ML estimates.

| crystal | space group | theory | result |
|---|---|---|---|
| Na3Y2Ti6Nb2O19 | R-3m | ML-r2SCAN | formation enthalpy -3.14 eV per atom |
| ML GeSe/NiSi2(111) | - | ML-r2SCAN+rVV10 | work of separation without relaxation 1.09 J m⁻² |
| Sc5Sb2AuS6 | F-43m | ML-r2SCAN | r2SCAN high-frequency relative permittivity 11.4 |
| intermetallic Ca2Zn2Sn | Immm | ML-r2SCAN | estimated energy band gap 0.00 eV |